# Learned estimates of DFT results (not simulated directly)

Compound & Space group & Functional & Remark & Result \\
\hline
Cu₂ZnCSe₂O₂ & Fmm2 & ML-DFT (r2SCAN) & - & average phonon frequency 316 cm^-1 \\
WMgIr₄Zn₂ & R3̄m & ML-DFT (r2SCAN) & - & θ_Debye 357 K \\
Cu₂NbSiS₄ & Fmm2 & ML-DFT (r2SCAN) & - & gravimetric heat capacity at constant volume (298 K) 0.467 kJ/(kg K) \\
Sr4Al2Te2Se5 & P4/mbm & ML-r2SCAN+rVV10 shifted to the HSE06 gap & - & refractive index nc at 589 nm 2.58 \\
BaPdAl & C2/m & ML-r2SCAN+rVV10 & - & electrical resistivity times electron MFP 22.4 ×10⁻¹⁶ Ω m² \\
hexagonal WSe₂(0001) with a β-BaO₂H₂(001) overlayer & - & ML-r2SCAN+rVV10 & - & dipole potential step across the interface -0.24 eV \\
TbLu3Cu4Ni2S12 & P21 & ML-DFT (r2SCAN) & 4f levels left out & rate of change of the band gap with pressure -23 meV/GPa \\
TbRh₄Ge₂ & P4₂/mnm & ML-DFT (r2SCAN) & - & ħω_p (max) 4.29 eV \\
Sc₂AlGe & P2₁/m & ML-DFT (r2SCAN) & - & B/G 1.50 \\
Y(0001) on TiO2(001) (brookite structure) & - & ML-r2SCAN+rVV10 & this method failed a lab check & adhesion work (no more than twice the surface energy of the metal) 2.42 J m-2 \\
Mn₂Pt₃S₈ & Pbam & ML-DFT (r2SCAN) & - & average phonon frequency 237 cm^-1 \\
VPd₅Bi & P4/mmm & ML-DFT (r2SCAN) & - & atomization energy per atom 4.16 eV/atom \\